Y$_{2}$PdAl$_{3}$ (space group No. 123)
functional: ML-r2SCAN
width of the hyperbolic frequency range: 0.000 eV

SrMn$_{9}$Co$_{3}$Pb$_{3}$O$_{24}$ (space group No. 7)
functional: ML-r²SCAN+U shifted to the HSE06 gap
threshold energy for direct absorption of 10 per micrometer: 2.86 eV

Ta$_{2}$CP (space group No. 164)
functional: ML-r2SCAN
zero-point vibrational energy: 57.5 meV atom⁻¹

LiBiGeO$_{4}$ (space group No. 60)
functional: ML-r2SCAN
highest LO frequency of the IR-active modes: 847 cm^-1